Estimates, from a fitted model

For each compound: ML-estimated lattice constant c [Å]; ML-estimated formation energy [eV per atom]; ML-estimated volume per atom [Å³]; ML-estimated thermal conductivity [W/(m K)]; ML-estimated Young modulus [GPa]
La3Pr(NiP)8 (I4/mmm): 10.80 -1.0 15.64 13.0 180
GdNiSi (I4/mmm): 8.14 -0.8 17.77 9.5 130
Co3Ba2Se2 (R-3m): 17.93 -0.9 23.1 1.33 62
Tl3Sb0.2As0.8S3 (R3m): 7.88 -0.35 26.7 0.372 16
GaCa0.75Pt2.25 (I4/mcm): 7.31 -0.8 17.42 26.7 140
La2MnO5Pb (I4/mcm): 10.62 -2.8 15.40 1.64 120
Si0.85Sn0.15O2 (P3121): 8.54 -2.9 12.67 3.75 90
Ag3ErC2O7 (P63/mcm): 8.82 -1.5 12.68 0.94 64
Tl0.95K0.05BiSe2 (R-3m): 28.39 -0.38 29.4 0.68 52
Mn2Co3.58Ge0.42 (P63/mmc): 7.69 -0.17 11.97 15.7 210
BaErBiCdO5 (P4mm): 8.31 -2.4 15.76 1.36 120
ErGa3B4O12 (R32): 7.89 -2.7 9.47 4.79 200
Na4Zn3F12 (I41/amd): 9.84 -2.6 12.30 2.87 57
LaMoN3 (R3c): 12.97 -1.0 12.84 8.0 180
AgBi(SbTe3)2 (P-31c): 21.76 -0.15 31.3 0.56 41